Estimates, from a fitted model

For each compound: ML-estimated thermal conductivity [W/mK]; ML-estimated polycrystalline bulk modulus [GPa]; ML-estimated Debye temperature θ_D [K]
CsPS2 1.1 13 143
Ba2Pd7Ag4 39 100 244
MoC (molybdenum monocarbide) 130 350 756
CsAg4Cl5 0.24 24 133
BaBiPd 9 50 160
Na3Pd2Br3Cl4 1.1 16 164
Ca5Ge2P6 2.3 58 381
Na2ZrTeO6 3.7 140 577
GdS0.7Se0.3F 2.4 100 316
GdTm4ClO7 2.7 130 364
BeSnAs2 11 70 347
MgSb 2.9 42 248
Zr0.8Y0.2O1.926 2.1 170 555
K5Cu3I2Cl6 0.51 20 182
Li3NbS3Ta 3.8 80 389
MgSn(SiO3)3 5.1 150 636
Ba1.59Sr0.41SnO4 2.3 120 396
SrTl3Br5 0.33 19 121
K3Tb2ErCl12 1.0 22 187
YOSbN2 5.0 90 369
half-Heusler TiSbPd 3.4 110 259
TaI5 (tantalum pentaiodide) 0.69 11 99.3
LiYbS2 (lithium ytterbium sulfide) 2.7 61 304
Sc0.96Sm0.04C0.96 (#225) 10 160 693